Estimates, from a fitted model

# ML-estimated highest zone-center phonon frequency [cm⁻¹]
lithium hafnium chloride LiHf<sub>3</sub>Cl<sub>13</sub>: 395
Na<sub>2</sub>O<sub>8</sub>S<sub>3</sub>Zn: 1071
TbAl3Nd4O12: 751
GaSiTe: 439
AsCaLiO<sub>4</sub>: 889
H<sub>8</sub>O<sub>7</sub>Sn<sub>2</sub>Sr<sub>7</sub>: 1890
Cs2Sb3: 194
InSbS4 (space group C2/m): 382
potassium rubidium cadmium phosphide K<sub>0.05</sub>Rb<sub>3.95</sub>CdP<sub>2</sub>: 342
magnesium zirconium oxide Mg<sub>2</sub>ZrO<sub>4</sub>: 726
B<sub>3</sub>KMg<sub>4</sub>O<sub>9</sub>: 1315
TiFeBi0.93Sm0.07PbO6: 708
potassium aluminum bismuth bromide KAl<sub>4</sub>Bi<sub>2</sub>Br<sub>19</sub>: 385
B<sub>2</sub>CuO<sub>8</sub>Si<sub>2</sub>: 1312
CrGdNiO<sub>6</sub>V: 734
gallium titanium chloride Ga<sub>2</sub>TiCl<sub>7</sub>: 437